Estimates from a network trained on simulations for real and hypothetical materials

When a Pb contact on F-terminated diamond(001) is calculated with ML-DFT-r2SCAN, the interface energy is -3.47 J/m².

When an Ir2Si contact on CdSe(0001) is calculated with ML-DFT-r2SCAN, the interface energy is 1.22 J/m².

When a Zr2Pd contact on 6H-SiC(000-1) is calculated with ML-DFT-r2SCAN, the interface energy is 0.98 J/m².

We ran ML-DFT-r2SCAN on Nb5Si3 on ZnTe(001) and found that its interface energy is 1.28 J/m².

We ran ML-DFT-r2SCAN on a TiPdGe contact on CdS(0001) and found that its interface energy is -0.01 J/m².

We ran ML-DFT-r2SCAN on Ti5Si3 on GaN(000-1) and found that its interface energy is 0.45 J/m².

When a HfNi2Si2 contact on Si(111), with Ir segregated at the interface is calculated with ML-DFT-r2SCAN, the interface energy is 0.45 J/m².

We ran ML-DFT-r2SCAN on a W5Si3 contact on Si(001) and found that its interface energy is 1.54 J/m².

When an Y3Ge5 contact on BAs(110) is calculated with ML-DFT-r2SCAN, the interface energy is 0.11 J/m².

We ran ML-DFT-r2SCAN on a Ni3Sb contact on ZnS(001) and found that its interface energy is 0.89 J/m².

We ran ML-DFT-r2SCAN on a LaSi contact on diamond(001) and found that its interface energy is 3.58 J/m².

When a ZrOs2 contact on ZnO(10-10) is calculated with ML-DFT-r2SCAN, the interface energy is -0.97 J/m².

We ran ML-DFT-r2SCAN on a TiZn2 contact on α-Ga2O3(0001) and found that its interface energy is -1.94 J/m².

When a Nb3Ga contact on CdSe(000-1) is calculated with ML-DFT-r2SCAN, the interface energy is 0.13 J/m².

We ran ML-DFT-r2SCAN on FeSn on β-Ga2O3(001) and found that its interface energy is 1.70 J/m².

We ran ML-DFT-r2SCAN on a LaZn5 contact on Ge(111) and found that its interface energy is 0.32 J/m².

We ran ML-DFT-r2SCAN on Be on CdS(000-1) and found that its interface energy is 0.82 J/m².

We ran ML-DFT-r2SCAN on Pt3Te4 on InP(001) and found that its interface energy is 0.52 J/m².

When an YZn12 contact on 6H-SiC(000-1) is calculated with ML-DFT-r2SCAN, the interface energy is 1.88 J/m².

We ran ML-DFT-r2SCAN on a NiP3 contact on Ge(001) and found that its interface energy is 0.76 J/m².

When a VIr contact on InGaAs2(001) is calculated with ML-DFT-r2SCAN, the interface energy is 1.19 J/m².

When an ErAs contact on Si(001), with Te segregated at the interface is calculated with ML-DFT-r2SCAN, the interface energy is 1.13 J/m².

We ran ML-DFT-r2SCAN on HfRh on Ge(110) and found that its interface energy is 0.33 J/m².

When a LaZn contact on O-terminated diamond(001) is calculated with ML-DFT-r2SCAN, the interface energy is -5.91 J/m².

When a ScAl3 contact on InAlP2(110) is calculated with ML-DFT-r2SCAN, the interface energy is 0.53 J/m².

We ran ML-DFT-r2SCAN on a MnAs contact on Si(110), with Se segregated at the interface and found that its interface energy is 1.68 J/m².

When a ScGa contact on Ge(110) is calculated with ML-DFT-r2SCAN, the interface energy is -0.38 J/m².

When a PdSn3 contact on InGaP2(001) is calculated with ML-DFT-r2SCAN, the interface energy is 0.58 J/m².

When PdSn4 on InAlAs2(110) is calculated with ML-DFT-r2SCAN, the interface energy is 0.57 J/m².

When a Sc3Si5 contact on In2AsP(110) is calculated with ML-DFT-r2SCAN, the interface energy is 0.14 J/m².

When LaPd5 on AlSb(001) is calculated with ML-DFT-r2SCAN, the interface energy is -0.69 J/m².

When AuPb2 on diamond(001) is calculated with ML-DFT-r2SCAN, the interface energy is 4.73 J/m².